Estimates, from a fitted model

# ML-estimated refractive index; ML-estimated E_g [eV]; ML-estimated Young's modulus [GPa]; ML-estimated thermal conductivity κ [W/(m K)]
ClBr: 2.08, 2.50, 12, 1.24
Na2Zn2S3O12: 1.60, 6.36, 73, 1.95
SrCd0.4Zn1.6P2: 3.18, 1.65, 100, 3.29
R-3c Ti3AlH3O6: 2.24, 1.16, 190, 3.46
CdIr0.5C0.5O3: 2.10, 1.73, 100, 3.31
P-1 Ca2MgAs2(H2O5)2: 1.68, 5.55, 110, 2.34
Ag0.84Li0.16NbO3: 2.41, 2.92, 120, 1.19
Li2Cd2S3O12: 1.61, 5.62, 62, 1.90
Ag5Sm4Si4O16F: 1.91, 3.70, 100, 1.18
K2Sr(CO3)2: 1.56, 6.37, 48, 1.35
P21/c Cs2Tl4CrO10: 2.14, 2.02, 50, 0.98
CsBiCl4: 1.85, 3.46, 17, 0.353
Er3Ga3H2S10: 2.39, 2.90, 70, 1.45
Ba2HoTaO6: 2.08, 4.48, 220, 3.25
AlHPb2O6: 2.25, 2.37, 150, 3.98
GaVO4: 2.05, 3.03, 140, 3.86
CaEu2MnO6: 2.37, 1.86, 190, 2.96
Al0.22Ga0.78N: 2.27, 3.86, 290, 33.3
Y2Te3: 3.38, 1.15, 55, 1.69
P6_3mc NaTaBe4O7: 1.83, 5.41, 230, 3.63
O3ScTm: 2.06, 5.89, 230, 2.92
Na0.9Cs2.1As: 2.78, 0.76, 15, 0.53
(NH4)2PdCl6: 1.77, 2.46, 19, 1.58
KFeC4N4: 1.61, 4.71, 33, 3.14
Al2O2CN2: 1.76, 5.62, 150, 8.4
CaPdTeO6: 2.16, 2.06, 140, 5.9
Rb4CdAs2Cl12: 1.82, 2.98, 22, 0.456
PbI4: 2.93, 1.64, 15, 0.454
CoH4CCl3: 1.69, 3.72, 19, 1.76
Pnnm Ca3(BiO3)2: 2.10, 3.17, 80, 2.06
HfPI: 2.94, 1.13, 51, 3.29
NaCd6N4F7: 1.84, 3.27, 80, 2.15